{"compound": "LaLu0.5Al0.5O3/strontium titanate heterojunction, coherently strained to (001)-oriented BaSnO3", "method": "an ML model of a dielectric-dependent hybrid + spin-orbit coupling", "remark": "this method failed a lab check", "valence band offset of the first layer with respect to the second layer [eV]": -0.18}
{"compound": "β-AlGaO3/β-In0.25Al0.75GaO3 heterojunction, coherently strained to (−201)-oriented β-Al0.5Ga1.5O3", "method": "an ML model of a dielectric-dependent hybrid + spin-orbit coupling", "remark": "this method failed a lab check", "valence band offset of the first layer with respect to the second layer [eV]": -0.28}
{"compound": "SrSn0.75Zr0.25O3/K0.5Na0.5Ta0.75Nb0.25O3 heterojunction, coherently strained to (001)-oriented Ba0.5Ca0.5Hf0.5Ti0.5O3", "method": "an ML model of a dielectric-dependent hybrid + spin-orbit coupling", "remark": "this method failed a lab check", "valence band offset of the first layer with respect to the second layer [eV]": -0.57}
{"compound": "β-Al0.75In0.5Ga0.75O3/β-Al1.25Ga0.75O3 on β-Ga2O3(−201)", "method": "an ML model of a dielectric-dependent hybrid + spin-orbit coupling", "remark": "this method failed a lab check", "valence band offset of the first layer with respect to the second layer [eV]": 0.59}
{"compound": "NaSb0.5Nb0.5O3/silver tantalate heterojunction, coherently strained to (001)-oriented LSAT", "method": "an ML model of a dielectric-dependent hybrid + spin-orbit coupling", "remark": "this method failed a lab check", "valence band offset of the first layer with respect to the second layer [eV]": -1.35}
{"compound": "Ag0.5Na0.5TaO3/KNb0.5Ta0.5O3 heterojunction, coherently strained to (001)-oriented K0.5Ag0.5TaO3", "method": "an ML model of a dielectric-dependent hybrid + spin-orbit coupling", "remark": "this method failed a lab check", "valence band offset of the first layer with respect to the second layer [eV]": 0.41}
{"compound": "NaNb0.5Ta0.5O3/potassium tantalate heterojunction, coherently strained to (001)-oriented BaTiO3", "method": "an ML model of a dielectric-dependent hybrid + spin-orbit coupling", "remark": "this method failed a lab check", "valence band offset of the first layer with respect to the second layer [eV]": 0.15}
{"compound": "β-Ga0.75Al1.25O3/β-Ga0.5Al1.5O3 heterojunction, coherently strained to (010)-oriented β-Ga2O3", "method": "an ML model of a dielectric-dependent hybrid + spin-orbit coupling", "remark": "this method failed a lab check", "valence band offset of the first layer with respect to the second layer [eV]": 0.07}